Surrogate-model predictions for materials that may not exist

Task: estimate the ML-r2SCAN+rVV10 result for triclinic ZrC2O5 (#2).
Answer: estimated band gap 2.62 eV

Q: What does ML-r²SCAN give for orthorhombic BaPoO3 (#74)?
A: The estimated band gap is 0.70 eV.

Task: estimate the ML-r²SCAN result for Hf6PtSn2 (P-62m).
Answer: estimated band gap 0.00 eV

Task: estimate the ML-r²SCAN result for Hf3Ti20Cu2Ag3Rh4 (P-31m).
Answer: estimated band gap 0.00 eV